ML estimates for real and hypothetical materials

- Rb2Sr2Mn4Cd4O15 (Pmc21): ML-r2SCAN meta-GGA electron polaron effective mass 1.33 mₑ
- ZnGa2Se2S2 (Cccm): ML-r²SCAN+rVV10 and r²SCAN electron polaron effective mass 0.232 mₑ
- TiCd3Ag6Ge2O12 (Cc): ML-r2SCAN meta-GGA electron polaron effective mass 0.51 mₑ
- BeI2 (R-3m): ML-r²SCAN+rVV10 and r²SCAN electron polaron effective mass 0.97 mₑ
- Cs8Rb3La3PaF25 (P-1): ML-r2SCAN meta-GGA electron polaron effective mass 14.0 mₑ
- β-MgSO4: ML-r2SCAN meta-GGA electron polaron effective mass 0.89 mₑ
- B2S3 (R-3c): ML-r2SCAN meta-GGA electron polaron effective mass 0.77 mₑ
- C6H12Cl2GeSe2 (Cmc21): ML-r²SCAN+rVV10 and r²SCAN electron polaron effective mass 3.07 mₑ
- Ga2Te3 (I41/amd): ML-r2SCAN meta-GGA electron polaron effective mass 0.330 mₑ
- Ag2TeSe2O (Cc): ML-r²SCAN+rVV10 and r²SCAN electron polaron effective mass 0.68 mₑ
- Ba2OS (Cm): ML-r2SCAN meta-GGA electron polaron effective mass 1.09 mₑ
- SiMo2O8 (C2/c): ML-r2SCAN meta-GGA electron polaron effective mass 3.72 mₑ